formula  functional  remark  formation energy [eV/atom]
amorphous Mg50Si40Ta10 oxynitride with 27% N  ML-r2SCAN  a learned potential made the glass  -2.39
amorphous Ge26Si7Se48Te19  ML-r²SCAN+D3  a learned potential made the glass  -0.15
a-TaGeAsSe (atomic ratio Ta:Ge:As:Se = 13:33:15:39)  ML-r²SCAN+D3  a learned potential made the glass  -0.29
a-SiSbSeS (atomic ratio Si:Sb:Se:S = 13:25:55:7)  ML-r²SCAN+D3  a learned potential made the glass  -0.29
amorphous Si85La15 oxide  ML-r2SCAN  a learned potential made the glass  -3.03
a-Sc–Y–Ta–Ti–O (23.1 at.% Sc, 8 at.% Y, 3.8 at.% Ta, 3 at.% Ti and 62.1 at.% O)  ML-r2SCAN  a learned potential made the glass  -3.38
a-Sc–Si–La–O (26.6 at.% Sc, 7.3 at.% Si, 4.6 at.% La and 61.5 at.% O)  ML-r2SCAN  a learned potential made the glass  -3.47
amorphous Si86Sc14 oxide  ML-r2SCAN  a learned potential made the glass  -3.00
a-Si–Al–Sc–O (20.8 at.% Si, 10.8 at.% Al, 4.3 at.% Sc and 64.2 at.% O)  ML-r2SCAN  a learned potential made the glass  -3.05
amorphous Mg52Si28Al15Y5 oxide  ML-r2SCAN  a learned potential made the glass  -3.00
amorphous As58Ge9S18Te15  ML-r²SCAN+D3  a learned potential made the glass  0.05
a-Si–La–Ta–O (21.8 at.% Si, 10.4 at.% La, 2.4 at.% Ta and 65.3 at.% O)  ML-r2SCAN  a learned potential made the glass  -3.17
amorphous Si73Y27 oxynitride with 40% N  ML-r2SCAN  a learned potential made the glass  -2.35
a-Si–Al–Y–O–N (20.8 at.% Si, 14.1 at.% Al, 2.2 at.% Y, 55.9 at.% O and 6.9 at.% N)  ML-r2SCAN  a learned potential made the glass  -2.79
a-GeSiTeSe (atomic ratio Ge:Si:Te:Se = 10:24:39:27)  ML-r²SCAN+D3  a learned potential made the glass  -0.11
amorphous As64Te36  ML-r²SCAN+D3  a learned potential made the glass  0.12
amorphous Si82Y11La7 oxide  ML-r2SCAN  a learned potential made the glass  -3.06
amorphous Sb37Si4S59  ML-r²SCAN+D3  a learned potential made the glass  -0.26
a-Sr–Si–Mg–O (24.3 at.% Sr, 13 at.% Si, 6.1 at.% Mg and 56.5 at.% O)  ML-r2SCAN  a learned potential made the glass  -3.14
a-Si–Sr–O (30.8 at.% Si, 3.8 at.% Sr and 65.4 at.% O)  ML-r2SCAN  a learned potential made the glass  -2.96
a-SbTe (atomic ratio Sb:Te = 26:74)  ML-r²SCAN+D3  a learned potential made the glass  0.03
a-GaGeS (atomic ratio Ga:Ge:S = 19:24:57)  ML-r²SCAN+D3  a learned potential made the glass  -0.42
amorphous S55Sc45 oxynitride with 33% N  ML-r2SCAN  a learned potential made the glass  -2.22
amorphous Si62Al24Sc9Mg5 oxynitride with 26% N  ML-r2SCAN  a learned potential made the glass  -2.48
a-Si–Mg–Y–O (21.2 at.% Si, 13.5 at.% Mg, 3.8 at.% Y and 61.5 at.% O)  ML-r2SCAN  a learned potential made the glass  -3.03
a-Y–Si–La–O–N (15.6 at.% Y, 14.4 at.% Si, 11.1 at.% La, 38.9 at.% O and 20 at.% N)  ML-r2SCAN  a learned potential made the glass  -2.78
a-GeSiSbSeS (atomic ratio Ge:Si:Sb:Se:S = 10:12:15:52:11)  ML-r²SCAN+D3  a learned potential made the glass  -0.29
amorphous Ge17Ga13S53Se17  ML-r²SCAN+D3  a learned potential made the glass  -0.31
a-AsSbS (atomic ratio As:Sb:S = 33:9:58)  ML-r²SCAN+D3  a learned potential made the glass  -0.09
a-Y–Si–La–O–N (18.6 at.% Y, 16.7 at.% Si, 3.5 at.% La, 50.8 at.% O and 10.4 at.% N)  ML-r2SCAN  a learned potential made the glass  -3.10
a-Sr–Mg–Si–Ti–O (18.2 at.% Sr, 15.1 at.% Mg, 7.6 at.% Si, 3.6 at.% Ti and 55.6 at.% O)  ML-r2SCAN  a learned potential made the glass  -3.07
amorphous As35Si9Te46S10  ML-r²SCAN+D3  a learned potential made the glass  0.03